Values estimated by a neural network for known or invented materials (not first-principles results)

Calculations on the (10-1) face of Y4Ni3Ge [No. 6] with ML-r²SCAN yield a surface energy of 1.17 J/m². Calculations on Fe11O16 [P63mc] with ML-r²SCAN+U yield a bulk modulus of 181 GPa. With ML-r²SCAN, we obtain for Zr5ScAl15Ge2B6 [No. 6] a resistivity at 300 K of 26.3 μΩ cm. With ML-r²SCAN and r²SCAN+rVV10, we obtain for K2NaAlP2 [No. 72] a static dielectric constant of 9.6. With ML-r²SCAN, we obtain for Y2TiTeO8 [No. 82] an electronic permittivity of 4.21. Calculations on the (110) face of Ir2FeSi [No. 225] with ML-r²SCAN yield an adsorption energy of O by r2SCAN of 0.07 eV. Calculations on the (11-20) face of In2W2N3 [No. 187] with ML-r²SCAN yield a work function of 4.24 eV. Calculations on SrGe4As5Ir3 [P-1] with ML-r²SCAN+rVV10 yield a mean electron effective mass of 0.41 electron masses. With ML-r²SCAN, we obtain for YZn6Al6 [No. 71] a plasma frequency of 5.82 eV. With ML-r²SCAN, we obtain for Al4Hg3PbS10 [Pbcn] a mean linear thermal expansion at 300 K of 10.9 ppm/K. With ML-r²SCAN+rVV10, we obtain for a two-layer LuS3 slab (remark: this method failed a lab check) a work of separation of 0.353 J/m². With ML-r²SCAN+rVV10, we obtain for K4SiS4 [No. 137] a mean electron effective mass of 0.45 electron masses.